# ML estimates for known or invented materials (not simulated directly)

With ML-DFT (r2SCAN), we obtain for amorphous Si₀.₇₇Ba₀.₁₂Ti₀.₁₁OxNy (N/(N+O) = 0.16) (remark: a learned potential made the glass) a static relative permittivity of 7.13.
Calculations on amorphous Si₀.₇₇Y₀.₁₂Ca₀.₁₁OxNy (N/(N+O) = 0.48) with ML-DFT (r2SCAN) (remark: a learned potential made the glass) yield a static relative permittivity of 9.1.
With ML-DFT (r2SCAN), we obtain for amorphous Ta₂O₅-Bi₂O₃ (28 mol% Bi₂O₃, balance Ta₂O₅) (remark: a learned potential made the glass) a static relative permittivity of 22.6.
Calculations on amorphous Al₇₁O₂₉ (mass density 2.380 g cm⁻³) with ML-DFT (r2SCAN) (remark: a learned potential made the glass) yield a static relative permittivity of 12.8.
With ML-DFT (r2SCAN), we obtain for amorphous GeO₂-SiO₂-Ta₂O₅-B₂O₃ (35.1 mol% SiO₂, 17.5 mol% Ta₂O₅ and 12.3 mol% B₂O₃, balance GeO₂) (remark: a learned potential made the glass) a static relative permittivity of 7.09.
With ML-DFT (r2SCAN), we obtain for amorphous Ge₃₂Se₄₁Si₂₇ (remark: a learned potential made the glass) a static relative permittivity of 13.2.
With ML-DFT (r2SCAN), we obtain for amorphous Zn₀.₄₈In₀.₂₈Ga₀.₂₄O₁.₂₆ (remark: a learned potential made the glass) a static relative permittivity of 13.6.
Calculations on amorphous H₃₄Ta₂₉W₃₇ (mass density 2.045 g cm⁻³) with ML-DFT (r2SCAN) (remark: a learned potential made the glass) yield a static relative permittivity of 16.7.
With ML-DFT (r2SCAN), we obtain for amorphous La₄Si₈₈W₈ (mass density 2.330 g cm⁻³) (remark: a learned potential made the glass) a static relative permittivity of 18.1.
With ML-DFT (r2SCAN), we obtain for amorphous Al41W42H17 at 2.273 g/cm³ (remark: a learned potential made the glass) a static relative permittivity of 16.3.
With ML-DFT (r2SCAN), we obtain for amorphous La₀.₇₆Ta₀.₁₄Ti₀.₁O₁.₆₉ (remark: a learned potential made the glass) a static relative permittivity of 25.0.
Calculations on amorphous Si60P18Ta16Ca6 oxide with ML-DFT (r2SCAN) (remark: a learned potential made the glass) yield a static relative permittivity of 5.77.
With ML-DFT (r2SCAN), we obtain for amorphous As₁₆Ge₄₉Si₃₅ (remark: a learned potential made the glass) a static relative permittivity of 17.9.
With ML-DFT (r2SCAN), we obtain for amorphous In₂₉S₄₄Se₁₄Si₁₃ (remark: a learned potential made the glass) a static relative permittivity of 14.6.
With ML-DFT (r2SCAN), we obtain for amorphous Al₂O₃-ZrO₂-Y₂O₃ (43.9 mol% Al₂O₃ and 7.6 mol% Y₂O₃, balance ZrO₂) (remark: a learned potential made the glass) a static relative permittivity of 14.4.
With ML-DFT (r2SCAN), we obtain for amorphous Hf57Al22Ti21 oxynitride with 49% N (remark: a learned potential made the glass) a static relative permittivity of 23.1.
With ML-DFT (r2SCAN), we obtain for amorphous S₂₂Sb₅₆Si₂₂ (remark: a learned potential made the glass) a static relative permittivity of 22.4.
With ML-DFT (r2SCAN), we obtain for 80.2P$_2$O$_5$-19.8SiO$_2$ glass (mol%) (remark: a learned potential made the glass) a static relative permittivity of 5.05.
With ML-DFT (r2SCAN), we obtain for amorphous GeO₂-WO₃ (25 mol% WO₃, balance GeO₂) (remark: a learned potential made the glass) a static relative permittivity of 6.61.
With ML-DFT (r2SCAN), we obtain for amorphous Zn47Si20Ga19In14 oxide (remark: a learned potential made the glass) a static relative permittivity of 10.8.
With ML-DFT (r2SCAN), we obtain for amorphous Ga49Zn27In24 oxide (remark: a learned potential made the glass) a static relative permittivity of 13.0.
Calculations on amorphous La₂O₃-Ta₂O₅ (26 mol% Ta₂O₅, balance La₂O₃) with ML-DFT (r2SCAN) (remark: a learned potential made the glass) yield a static relative permittivity of 24.1.
With ML-DFT (r2SCAN), we obtain for amorphous TiO₂-P₂O₅-Ta₂O₅ (20.1 mol% P₂O₅ and 5.7 mol% Ta₂O₅, balance TiO₂) (remark: a learned potential made the glass) a static relative permittivity of 15.9.
With ML-DFT (r2SCAN), we obtain for amorphous ZnO-GeO₂-SiO₂-Ga₂O₃ (23.6 mol% GeO₂, 8.2 mol% SiO₂ and 2.6 mol% Ga₂O₃, balance ZnO) (remark: a learned potential made the glass) a static relative permittivity of 10.7.